ML estimates for real and hypothetical materials.

## InSi3 on amorphous SiO2
ML-DFT-r2SCAN results
remark: a learned potential made the glass
unrelaxed work of separation: 0.5 J/m²

## AlSb(110) [F-43m] grown on Cu2ZnGeS4(001) [I-42m]
ML-r2SCAN+rVV10 with HSE06 band edges results
valence offset (film less substrate): 0.3 eV